These calculated values have been blurred a little, so none is exact.

The predicted ΔEc (second layer relative to the first layer) for In0.9375Al0.0625As/InAs0.375P0.625 on GaSb(001), using approximate HSE06 + spin-orbit coupling, is about 0.16 eV.
If approximate HSE06 + spin-orbit coupling is used for the interface of In0.3125Ga0.6875As0.4375Sb0.5625 with gallium antimonide on InAs(001), the resulting ΔEc (second layer relative to the first layer) is 0.19 eV.
Result for the interface of gallium nitride with Ga0.8125Al0.1875N on In0.0625Al0.9375N(0001), approximate HSE06 + spin-orbit coupling level, ΔEc (second layer relative to the first layer): about 0.23 eV.
For the interface of Al0.375In0.625As with indium phosphide on InP(001), the ΔEc (second layer relative to the first layer) at the approximate HSE06 + spin-orbit coupling level of theory is about -0.16 eV.
